Estimates, from a fitted model

# ML-estimated longitudinal sound velocity [km/s]; ML-estimated bulk modulus [GPa]; ML-estimated volume per atom [Å³]
ZrAl0.3C1.7 is 7.9 190 12.16
SrSiS3 [No. 62] is 4.55 39.0 23.9
Ba5SiAgAs5 is 3.65 39.1 30.8
Rb3SbO4 is 3.42 33.9 21.0
YNi0.98Co0.02Sb is 4.94 97 20.9
scandium tribromide [No. 176] is 2.78 14.7 30.9
CaPtSn2 is 3.68 77 22.7
Ge2.4Sn0.6N4 [No. 227] is 8.0 222 10.52
scandium nickel silver selenide Sc3Ni2Ag3Se8 is 3.97 66 20.6
Na2SrSe2O8 is 4.38 43.1 14.13
BaH4SO6 is 4.05 33.7 11.44
Fe2Br is 3.41 40.1 17.78
Tl4OSe5 is 2.20 23.3 27.4
Se0.08S1.92SbCu is 4.16 48.3 20.7
Ti2AlC0.35N0.65 is 8.8 164 13.22
HfSeFe is 4.62 133 16.22
intermetallic Ir0.97V0.03 [No. 194] is 5.3 349 14.11
Na0.91Ca0.37In1.09Si2.63O8 is 6.8 104 12.11
zirconium titanium cobalt antimonide Zr0.89Ti0.11CoSb [No. 216] is 5.5 134 18.47
zirconium iridium ruthenium antimonide Zr1.12Ir0.833Ru0.147Sb0.9 is 4.69 155 20.1
Zr3Ge0.8Si0.2 [No. 86] is 5.3 117 20.7
Mn2As2Se6O21 is 4.20 44.2 14.06
intermetallic Nb8Rh [No. 139] is 5.3 195 17.46
Ba2Mg3Zn4Sb2As4 is 4.09 48.0 24.7